Values estimated by a neural network for known or invented materials (not first-principles results).

ML-r2SCAN meta-GGA gives orthorhombic La$_2$BiZn$_3$ (Fmmm) a −ε$_1$/ε$_2$ at 633 nm of 0.05.

ML-r2SCAN meta-GGA predicts that tetragonal Sr$_3$Ta$_6$Zn$_{13}$Ag (P4/nmm) has a −ε$_1$/ε$_2$ at 633 nm of 0.07.

ML-r2SCAN meta-GGA gives hexagonal ScAlTl (P$\bar{6}$2m) a −ε$_1$/ε$_2$ at 633 nm of 0.07.

ML-r2SCAN meta-GGA gives tetragonal Ca$_2$RhAu (P4/mmm) a −ε$_1$/ε$_2$ at 633 nm of 1.04.

ML-r2SCAN+rVV10 gives monoclinic LaW$_2$As$_5$ (P2$_1$/m) a −ε$_1$/ε$_2$ at 633 nm of 0.02.

ML-r2SCAN meta-GGA gives tetragonal Mg$_2$Si$_2$Sb$_4$AsRu (P$\bar{4}$m2) a −ε$_1$/ε$_2$ at 633 nm of 0.04.

ML-r2SCAN meta-GGA predicts that orthorhombic BaCo$_2$Al$_3$ (Cmcm) has a −ε$_1$/ε$_2$ at 633 nm of 0.08.

ML-r2SCAN meta-GGA predicts that tetragonal Ti$_9$InGa$_2$ (P4/mmm) has a −ε$_1$/ε$_2$ at 633 nm of 0.12.